The numbers that follow are not calculations or measurements: all are machine-learned estimates of what the specified method would give. Some random noise has been added.

Method: ML-estimated DFT-HSE06; property: binding energy (positive if they attract) (between neutral defects); structure: an interstitial C atom next to a Be-on-Si substitution in zinc-blende Si0.5Ge0.5 (an ordered alloy); value: 1.66 eV.
Checked the ML-estimated DFT-r2SCAN segregation energy (minimum dopant energy over interface sites minus its energy within the semiconductor) for a single hafnium interstitial at an interface site in the Ti5Si3/SiGe(100) stack (remark: an idealized interface) and got -3.40 eV.
The predicted work of separation (relaxed separated slabs minus the joined interface, per unit area, with the impurity on its preferred side) for Cd(0001) deposited over 4.4 atoms of nitrogen per square nanometre on tetragonal zirconia-structured ZrO2(101) (remark: this method failed a lab check: a work of adhesion's change between two substrates), using ML-estimated r2SCAN+rVV10, is about 0.8 J m⁻².
The ML-estimated DFT-HSE06 prediction for the association energy (neutral defects, positive means attraction) of a Ga-for-Si substitution next to a Ga-for-Si substitution in zincblende SiGe (long-range-ordered alloy) is 0.62 eV.
For a system consisting of the bismuth-on-Si substitution at the interface of Si(111) with an overlayer of Ti3Ga (relaxed from COD 1523233) (remark: an idealized interface), the ML-estimated DFT-r2SCAN minimum segregation energy (interface minus semiconductor interior, at the most favourable site) is about -1.0 eV.
For the interstitial trapping energy of the Ni_i defect held at the vacancy-centred Mg4V cluster in diamond-cubic Ge (Fd-3m) (remark: all defects neutral), ML-estimated DFT-HSE06 yields about 1.6 eV.
In this work, the pairing energy for neutral defects (energy cost of separating the pair) for a Ta interstitial defect neighboring a H interstitial defect in Si-I at the ML-estimated DFT-HSE06 level is 1.47 eV.
The ML-estimated r2SCAN+rVV10 prediction for the relaxed separation work of B-terminated NbB2(0001) covered first with nitrogen at 0.50 monolayer coverage and then with CuAu(101) (remark: this method has passed no lab check, and failed one on pairs that react) is 0.8 J m⁻².
